Machine-learning estimates, not calculations

| Crystal | Symmetry | System | Functional | Remark | Result |
|---|---|---|---|---|---|
| wurtzite GaN | P63mc | As on Ga's site next to interstitial Cr | ML-predicted HSE06 | - | binding energy for neutral defects (> 0 is attractive) 1.26 eV |
| m-HfO2 | - | defect pair of a vacant Hf site and a substitutional Ag impurity at the Hf site | surrogate HSE06 | shallow levels aren't counted | charge-state transition level (2−/3−) referenced to the VBM 2.12 eV |
| wurtzite AlN | P63mc | O on N's site next to Se on N's site | estimated HSE06 | - | binding energy for (O_N-Se_N)[2+] formed from O_N[+] + Se_N[+] (> 0 is attractive) -0.43 eV |
| Si | - | migration of the Au interstitial, q = 0 | estimated r2SCAN | - | migration barrier 0.31 eV |
| theta-Al2O3 | - | defect pair of an interstitial N atom and a substitutional Li impurity at the Al site | ML-predicted HSE06 | - | binding energy for (Li_Al-N_i)[+] formed from Li_Al[0] + N_i[+] (> 0 is attractive) 2.38 eV |
| SiC | P63mc, #186 | Va_C-mediated Zn_C diffusion, 4H, q = -1 | surrogate r2SCAN | - | migration barrier 3.76 eV |
| GaAs | - | defect pair of a substitutional Ta impurity at the Ga site and a substitutional B impurity at the Ga site | ML-estimated HSE06 | - | binding energy for (B_Ga-Ta_Ga)[2+] formed from B_Ga[0] + Ta_Ga[2+] (> 0 is attractive) -0.04 eV |
| α-quartz SiO2 | P3221 | B on Si's site next to Zn on Si's site | ML-predicted HSE06 | shallow levels aren't counted | charge-state transition level (−/2−) under the CBM 4.63 eV |
| ZnGaInO4 | P2/m, #10 | defect pair of a substitutional Ti impurity at the In site and an O-on-Ga antisite, alloy with ordered site occupancy | ML-HSE06 | - | binding energy for Fermi energy at the valence band edge (> 0 is attractive) -0.34 eV |
| ZrHfO4 | Pc, #7 | defect pair of a substitutional Y impurity at the Hf site and a substitutional Ge impurity at the Zr site, alloy with ordered site occupancy | surrogate HSE06 | shallow levels aren't counted | charge-state transition level (+/0) referenced to the VBM 0.64 eV |
| zinc-blende BAs | - | defect pair of a substitutional Zn impurity at the B site and a substitutional N impurity at the As site | ML-HSE06 | shallow levels aren't counted | charge-state transition level (+/−) referenced to the VBM 0.1 eV |
| zircon (ZrSiO4) | - | defect pair of an interstitial Li atom and a substitutional Se impurity at the O site | ML-estimated HSE06 | - | binding energy for neutral defects (> 0 is attractive) 0.36 eV |
| monoclinic ZrO2 | P21/c, #14 | defect pair of a substitutional W impurity at the Zr site and a substitutional Fe impurity at the Zr site | ML-HSE06 | shallow levels aren't counted | charge-state transition level (−/2−) referenced to the VBM 3.99 eV |
| rutile GeO2 | P42/mnm | Te on O's site next to a vacancy of Ge | ML-estimated HSE06 | shallow levels aren't counted | charge-state transition level (0/−) referenced to the VBM 2.26 eV |
| β-Si3N4 | P63/m, #176 | defect pair of an interstitial H atom and a substitutional Na impurity at the Si site | ML-predicted HSE06 | - | binding energy for (Na_Si-H_i)[2−] formed from Na_Si[3−] + H_i[+] (> 0 is attractive) 3.24 eV |